Surrogate-model predictions

compound, method, remark, work of separation W_sep [J/m^2]
NbO(100) [Pm-3m]/LuRh2(110) [Fd-3m] stack, ML-r2SCAN+rVV10, -, 3.9
GaSe(0001) [P-6m2]/Tb2O2Te(101) [I4/mmm] stack, ML-r2SCAN+rVV10, -, 0.4
PbZrO3(001) [Pbam]/Cu3TaTe4(100) [P-43m] stack, ML-r2SCAN+rVV10, -, 0.9
film of Pb(111) on Si-ended Mo5Si3(110), ML-r2SCAN+rVV10, "this method has passed no lab check, and failed one on pairs that react", 1.2
Sr2NBr(0001) [R-3m]/GaP(111)B [F-43m] stack, ML-r2SCAN+rVV10, -, 0.3
P21/c Pb2O3(100) on F-43m ZnSe(110), ML-r2SCAN+rVV10, -, 0.8
F-43m TiPtGe(100) on P-4m2 AlGaAs2(001) [zincblende (100)], ML-r2SCAN+rVV10, -, 2.1
CaSb2O6(10-11) [P-31m]/Sm2O2S(0001) [P-3m1] stack, ML-r2SCAN+rVV10, -, 1.6
TaAs2(20-1) [C2/m]/Ti5Se4(110) [I4/m] stack, ML-r2SCAN+rVV10, -, 1.7
I4/mmm Ba2ZrO4(001) on Pa-3 MgSe2(100), ML-r2SCAN+rVV10, -, 0.4
Ni(111) [Fm-3m]/Mo5Ge3(110) [I4/mcm] stack, ML-r2SCAN+rVV10, -, 3.9
KLaO2(0001) [R-3m]/ZnS(111)B [F-43m] stack, ML-r2SCAN+rVV10, -, 1
Pbcn Mo2C(111) on P4132 Nb3Al2C(100), ML-r2SCAN+rVV10, -, 5.1
film of CuZn(110) on Ti-ended TiB2(0001), ML-r2SCAN+rVV10, "this method has passed no lab check, and failed one on pairs that react", 4.1
Pt2Si(100) [I4/mmm]/SrN6(011) [Fddd] stack, ML-r2SCAN+rVV10, this method failed a lab check: work of separation, 0.6
Pt(100) [Fm-3m]/Mo3Te4(10-11) [R-3] stack, ML-r2SCAN+rVV10, -, 2.1
Pmmn Cu3Ge(001) on R-3 ZnGeO3(0001), ML-r2SCAN+rVV10, this method failed a lab check: work of separation, 1.2
P4/mmm TiAl(110) on I4/mmm Sr2TiO4(001), ML-r2SCAN+rVV10, this method failed a lab check: work of separation, 2.1
CoSi(110) [P213]/FeAl6(100) [Cmcm] stack, ML-r2SCAN+rVV10, -, 3
Fm-3m CoSi2(111) on Im-3m K(100), ML-r2SCAN+rVV10, -, 1.1
SiC2N4(110) [Pn-3m]/LiC(101) [Immm] stack, ML-r2SCAN+rVV10, -, 0.3
BaAu2P4(011) [Fddd]/B(10-11) [R-3m] stack, ML-r2SCAN+rVV10, -, 2
film of NiAl(110) on LaOCl(001), ML-r2SCAN+rVV10, this method failed a lab check: a work of adhesion's change between two substrates, 0.3
Ta2N(0001) [P-31m]/BaAl2O4(10-10) [P6322] stack, ML-r2SCAN+rVV10, this method failed a lab check: work of separation, 2.5
Hf3Si2(110) [P4/mbm]/Bi2Ir2O7(110) [Fd-3m] stack, ML-r2SCAN+rVV10, -, 6.4
ZrGe2(010) [Cmcm]/HoTl(111) [Pm-3m] stack, ML-r2SCAN+rVV10, -, 2.5
film of Ru(0001) on YB-ended YB2(11−21), ML-r2SCAN+rVV10, "this method has passed no lab check, and failed one on pairs that react", 4.4
Li3N(10-10) [P6/mmm]/SrMoO4(112) [I41/a] stack, ML-r2SCAN+rVV10, -, 0.7
Pd5B2(100) [C2/c]/LaRh2(110) [Fd-3m] stack, ML-r2SCAN+rVV10, -, 3.4
Y5Si3(0001) [P63/mcm]/InTe(111) [Fm-3m] stack, ML-r2SCAN+rVV10, -, 2.2
Fdd2 Y3Ge5(001) on Im-3m Ir3Ge7(100), ML-r2SCAN+rVV10, -, 2
TiSe(10-10) [P63/mmc]/Ho2O2Se(01-11) [P-3m1] stack, ML-r2SCAN+rVV10, this method failed a lab check: work of separation, 0.8